Estimates, from a fitted model

Columns: ML-estimated thermal conductivity [W/m·K]; ML-estimated bulk modulus [GPa]; ML-estimated atomic volume Ω [Å³ per atom]; ML-estimated characteristic Debye temperature [K]
YSeO3: 3.04 94 14.14 372
tetragonal Na0.9K0.1InO2 (I4_1/amd, No. 141): 5.4 102 12.47 448
CsScTe2: 1.16 29.1 35.9 177
KTa0.56Nb0.44O3: 7.9 169 12.82 506
CuBi0.95Ru0.05SeO: 0.89 83 17.34 240
KSbTe2: 0.80 24.1 35.5 163
Rb0.94Ag0.06F: 1.00 27.6 23.0 216
LaFe4Ni12: 25.4 161 12.57 384
Sr2AgH3I2: 0.99 26.6 23.2 188
NbNiAs: 4.98 182 14.12 366
Sm5Ti2BrO11: 1.66 125 14.50 402
Sr11Cd7As14: 1.39 47.3 27.0 242
MgSrC2O6: 3.14 83 11.31 492
Sr3SbAs (Pmmn): 1.21 35.5 34.6 224
OsS0.57Se1.33: 9.0 180 16.76 366
tetragonal Ca0.96Sr0.04Co1.86As2 (I4/mmm, No. 139): 14.7 66 16.64 270
LiY0.28Lu0.72F4: 3.85 85 11.69 372
CrAsS3: 2.12 35.1 19.35 291
Nd6HgSe2: 3.93 56 28.6 193
Te4Pb3Cl: 1.22 33.0 32.0 141
Sn5S8: 1.37 31.8 23.2 229
Li0.95Rb0.05GeSe2: 1.73 30.1 22.9 217
LaSc3P4: 3.54 95 20.7 446
HfSe5: 3.38 27.5 25.6 156